Estimates, from a fitted model

Table. ML-estimated θ_D [K].
VAs0.14B0.86 is 810
Bi<sub>2</sub>Pt<sub>2</sub>Sr is 140
Bi<sub>3</sub>P<sub>3</sub>O<sub>2</sub> [I4/mmm, #139] is 180
Zr<sub>0.272</sub>Ti<sub>0.77</sub>Al<sub>0.9101</sub>Ga<sub>0.0479</sub> is 480
F<sub>2</sub> is 160
Li<sub>0.88</sub>Nb<sub>3</sub>O<sub>0.17</sub>N<sub>3.83</sub> is 560
LuZnSi is 330
Ni4Sn4.7Sb7.3 is 250
K2Se5 is 170
Mg(MnAl)6 is 500
WPt<sub>3</sub>Sn<sub>4</sub> is 220
PdOs<sub>2</sub>Cr is 420
PtInS [P2<sub>1</sub>3, #198] is 270
Hg<sub>13</sub>B<sub>3</sub>Ir<sub>4</sub> is 150
Nb<sub>0.64</sub>Mo<sub>0.36</sub>B<sub>2</sub> is 820
AuLiN<sub>2</sub> is 250
Mo3AlCP is 460
Mn<sub>2</sub>CaN<sub>2</sub> is 480
Tm2Ge2S7 is 270
Pd<sub>0.89</sub>Co<sub>0.11</sub> is 290
Re7Al3 is 390
Ca<sub>2</sub>Li<sub>3</sub>PO<sub>6</sub> is 600
TaAu2Sn [Fm-3m] is 150
CaCo<sub>1.0631</sub>Fe<sub>0.3544</sub>Ir<sub>0.4725</sub>As<sub>2</sub> is 250
Ba<sub>3</sub>Mo<sub>2</sub>Ge<sub>3</sub>S<sub>12</sub> is 240
Ba<sub>0.86</sub>Sr<sub>0.14</sub>Pb<sub>3</sub> is 130
Ga4Si3 is 370
Ba<sub>0.59</sub>Sr<sub>0.41</sub>Sn<sub>3</sub> is 180
CoP3Os4 is 360
CoCd<sub>4</sub>La is 210
ErAu9Ga4Si6 is 220
PtIn<sub>5</sub>La is 220